Machine-learning estimates for real and hypothetical materials.

We ran ML-HSE06 on a learned potential's paths on Zn migration by the interstitial mechanism in ZnTa2N4 in R-3 (charge: 2, path: the easiest) and found that its migration barrier E_m is 0.78 eV. We ran ML-DFT (r2SCAN) on CaGdPt4 in F-43m, no. 216 and found that its ω_p is 4.42 eV. We ran ML-DFT (r2SCAN) on the Zr4MoC2N2 (100) surface in I4/mmm, no. 139 and found that its adsorption energy E_ads of C at the r2SCAN level is 0.93 eV. We ran ML-DFT (r2SCAN) on CaPdAgAu in Cmcm and found that its predicted E_gap is 0.00 eV. We ran ML-DFT (r2SCAN) on Li2Te in Fm-3m and found that its E_f is -1.20 eV/atom. We ran ML-r2SCAN+rVV10 on non-crystalline B28H17Si55 (1.820 g/cm3) (remark: a learned potential made the glass) and found that its ΔE_form is 0.29 eV/atom. When non-crystalline Ta0.9Ti0.1O2.07N0.26 is calculated with ML-r2SCAN+rVV10 (remark: a learned potential made the glass), the Young's modulus is 107 GPa. When Al on Ti's site in Ga4TiO8 in C2/m (in the growth that favours it most) is calculated with ML-r2SCAN with HSE06 band edges (remark: further charges may be stable), the defect formation energy E^f for a mid-gap Fermi level is 0.56 eV.